NiTeSe2 in P1 was studied in ML-r2SCAN+rVV10, where its estimated band gap equals 0.00 eV.

Ca4PdAu in P4/mmm was studied in ML-r²SCAN, where its estimated band gap equals 0.00 eV.

CrZr2Pd in Cmcm, #63 was studied in ML-r²SCAN, where its estimated band gap equals 0.00 eV.

Within ML-r2SCAN+rVV10, NiPdSb6 in C2/m, #12 is found to have an estimated band gap of 0.00 eV.

CuAlSi2 in Cmc2_1, #36 was studied in ML-r²SCAN, where its estimated band gap equals 0.00 eV.

LiY2AgTe4 in P2/m, #10 was studied in ML-r²SCAN, where its estimated band gap equals 0.93 eV.

Sr4Sb2S in P3c1, #158 was studied in ML-r2SCAN+rVV10, where its estimated band gap equals 1.23 eV.

ordered Sr0.5Ca0.5MgCo2F8 in Pbcm, #57 was studied in ML-r2SCAN+U, where its estimated band gap equals 4.02 eV.